Estimates for ideal, clean interfaces

We ran ML-estimated r²SCAN+rVV10 on the orthorhombic PdP2O6 (010)/cubic cuprous oxide (110) interface and found that its work of separation is 1.15 J/m².

We ran ML-estimated r²SCAN+rVV10 on Fm-3m NiSi2(111) on Fd-3m LuRh2(111) and found that its work of separation is 3.96 J/m².

When the cubic carbon (110)/cubic barium stannate (110) interface is calculated with ML-estimated r²SCAN+rVV10, the work of separation is 2.39 J/m².

We ran ML-estimated r²SCAN+rVV10 on Co(0001) on ZnWO4(010) (wolframite structure) (remark: this method failed a lab check: a work of adhesion's change between two substrates) and found that its work of separation is 1.04 J/m².

When P-6m2 ZrTe(10-10) on P63/mmc Nd(0001) is calculated with ML-estimated r²SCAN+rVV10, the work of separation is 1.63 J/m².

We ran ML-estimated r²SCAN+rVV10 on Ia-3 Gd2O3(110) on P21/m ZrSe3(001) and found that its work of separation is 1.04 J/m².

When the hexagonal niobium diselenide (0001)/rhombohedral strontium nitride iodide (0001) interface is calculated with ML-estimated r²SCAN+rVV10 (remark: this method failed a lab check: work of separation), the work of separation is 0.17 J/m².

We ran ML-estimated r²SCAN+rVV10 on the tetragonal tin (101)/orthorhombic ruthenium diarsenide (010) interface (remark: this method failed a lab check: work of separation) and found that its work of separation is 1.44 J/m².

We ran ML-estimated r²SCAN+rVV10 on the tetragonal copper dialuminide (110)/hexagonal holmium (10-11) interface and found that its work of separation is 2.84 J/m².

When Fm-3m Pb(100) on I-43d Sc4C3(110) is calculated with ML-estimated r²SCAN+rVV10 (remark: this method failed a lab check: work of separation), the work of separation is 1.6 J/m².

When the tetragonal tungsten disilicide (110)/trigonal lead metaantimonate (11-20) interface is calculated with ML-estimated r²SCAN+rVV10 (remark: this method failed a lab check: work of separation), the work of separation is 2.43 J/m².

When the monoclinic tricalcium tungstate (010)/rhombohedral Ba3As2O8 (01-12) interface is calculated with ML-estimated r²SCAN+rVV10, the work of separation is 1.33 J/m².

When the cubic thorium mononitride (100)/rhombohedral aluminum fluoride (01-12) interface is calculated with ML-estimated r²SCAN+rVV10 (remark: this method failed a lab check: work of separation), the work of separation is 1 J/m².

We ran ML-estimated r²SCAN+rVV10 on the rhodium (111)–B-ended tantalum diboride (0001) (aluminium diboride type) interface (remark: this method has passed no lab check, and failed one on pairs that react) and found that its work of separation is 4.65 J/m².

When the cubic lanthanum monotelluride (100)/tetragonal Ta2Se (001) interface is calculated with ML-estimated r²SCAN+rVV10, the work of separation is 0.99 J/m².

We ran ML-estimated r²SCAN+rVV10 on the cubic radium (110)/cubic YRh2 (111) interface and found that its work of separation is 1.68 J/m².

We ran ML-estimated r²SCAN+rVV10 on the cubic TiIr3 (110)/monoclinic alumina (100) interface (remark: this method failed a lab check: work of separation) and found that its work of separation is 1.25 J/m².

When Pbca ZnSb(001) on Pna21 ZnCl2(100) is calculated with ML-estimated r²SCAN+rVV10, the work of separation is 0.67 J/m².

When the cubic copper (100)/cubic NdZn (111) interface is calculated with ML-estimated r²SCAN+rVV10, the work of separation is 2.68 J/m².

We ran ML-estimated r²SCAN+rVV10 on the cubic ruthenium disulfide (100)/orthorhombic strontium hafnate (010) interface and found that its work of separation is 1.1 J/m².

When the orthorhombic BaCu2Se2 (100)/indium monoselenide (0001) (P-6m2) interface is calculated with ML-estimated r²SCAN+rVV10, the work of separation is 0.53 J/m².

When the tetragonal zinc cyanamide (110)/rhombohedral LiRhO2 (0001) interface is calculated with ML-estimated r²SCAN+rVV10, the work of separation is 0.63 J/m².

We ran ML-estimated r²SCAN+rVV10 on the hexagonal trititanium aluminide (20-21)/cubic silver (110) interface and found that its work of separation is 2.73 J/m².

We ran ML-estimated r²SCAN+rVV10 on the cubic thorium monophosphide (100)/tetragonal Zr5Te4 (110) interface and found that its work of separation is 1.09 J/m².